Calculated results with some random noise added

baddeleyite-type hafnium oxide, In–Lu complex (In$_\text{Hf}$–Lu$_\text{Hf}$) by approximate HSE06 hybrid DFT → binding energy (positive if they attract) (In_Hf(-1) + Lu_Hf(-1) → In_Hf–Lu_Hf(-2)) 0.34 eV
4H-silicon carbide, Si-vacancy-assisted migration of Si-site S, q = +1, unpaired electrons: 1 by approximate r2SCAN meta-GGA → migration barrier (within the (0 0 1) plane) 5.61 eV